Cs3PaPu2S6 in C2/m, neutral V_S center, S-rich growth conditions; ML-r2SCAN+rVV10; energy of formation 5.0 eV
LaNiZn2 in Cmcm, neutral V_Zn center, Zn-rich growth conditions; ML-r²SCAN; energy of formation 1.3 eV
Hf2Pt3 in Immm, neutral Hf vacancy, Hf-rich; ML-r²SCAN; energy of formation 3.6 eV
SrCu2GeSe4 in Ama2, neutral Cu vacancy, Cu-rich; ML-r²SCAN; energy of formation 0.3 eV
Si6N2O9 in P42/mnm, neutral O vacancy, O-rich; ML-r²SCAN; energy of formation 6.0 eV
Ca2Si3O8 in P21, neutral V_O center, O-rich growth conditions; ML-r²SCAN; energy of formation 5.5 eV
SrPt4Ge12 in Im-3, neutral Sr vacancy, Sr-rich; ML-r²SCAN; energy of formation 4.1 eV
SrAgSbS3 in P21/m, neutral V_S center, S-rich growth conditions; ML-r²SCAN; energy of formation 1.7 eV